Output of a DFT surrogate for known or invented materials.

ML-r2SCAN+rVV10 run on titanium lanthanum oxide glass (La/(Ti+La) = 0.38) (remark: a learned potential made the glass) finished: ρ = 4.99 g cm⁻³